Estimates, from a fitted model

Each compound, then its ML-estimated energy of formation [eV/atom]
H6TeN2Cl2 is -0.32
Eu6MgBa4Si16 is -0.58
Nb5CeO14 is -3.02
Na7TlO14C6 is -1.70
Co2MnNb3Na3O13 is -2.37
Sr6Y3TaSb4O23 is -2.94
La2Sn3As3F27 is -2.79
Cu0.92Co1.9458Sr0.1242S4 is -0.56
GaMnSm is -0.45
MgGa2NiH10 is -0.03
InS2Se is -0.48
LuLiCs2Cl6 is -2.49
FeSrCl4 is -1.96
HfAl0.38Zn2.62 is -0.33
LaBSbO is -1.84
Cs3Sb2Br3.54I5.46 is -1.10
CeS7 is -0.81
Cl3Mn is -1.28
Cu4Fe3 [I4/mmm] is 0.09
MgGa2H8 is 0.00
PdK2Br2F4 is -1.85
La2Zn is -0.21
Au2S3 is 0.00
Cu3MgNaF9 is -2.47
PbMn2 [P63/mmc] is 0.09
Ba2Na2O3 is -2.26
RhNi21Co16 is -0.03
Fe1.9Ba0.1S3O19.75H15.5 is -1.28
IrPt5 [C2/m] is 0.06
SrTeH4O6 is -1.55
ReCo3 is -0.01
PdBr is -0.36